A fitted model's guesses for materials that may not exist (not calculations):

Pd3Zn23 [P-6] by ML-r²SCAN -> free-carrier plasma frequency 5.80 eV
Ac2CsAsO6 [P2, no. 3] by ML-G0W0 with spin-orbit coupling -> predicted bandgap energy 5.23 eV
Zn0.49Sn0.27W0.15In0.09O1.615 glass by ML-r²SCAN+rVV10 (remark: a learned potential made the glass) -> ρ 6.40 g/cm³
Al0.63La0.21Ta0.09Si0.07O1.625 glass by an ML model of a learned potential -> ρ 4.36 g/cm³